Output of a DFT surrogate for known or invented materials:

a KLi2HSO6(100) slab (space group P4/nmm) (from the bulk band edges) was studied in ML-r²SCAN, where its ionisation energy equals 6.40 eV. Within ML-r²SCAN, a Li2Ba2TeO6(010) slab (space group P21) (from the bulk band edges) is found to have an ionisation energy of 5.05 eV. Within ML-r2SCAN+rVV10, a KPbBiCl6(0001) slab (space group P-31c) (from the bulk band edges) is found to have an ionisation energy of 6.87 eV. Within ML-HSE, a Mg5Al6O14(113) slab (space group Pmma) (from the bulk band edges) is found to have an ionisation energy of 7.28 eV.